Estimates, from a fitted model

Each compound, then its ML-estimated nanoindentation hardness [GPa]
VC0.2781N0.6489, 17
LaSrAgS3, 2.1
DyCo3C, 6.1
Ti2Al0.94Sn0.06Fe, 6.5
hexagonal Co2B3 (P63/mmc, No. 194), 16
Be5Pd, 11
ScW1.9Mo0.1, 9
EuScCuSe3, 2.3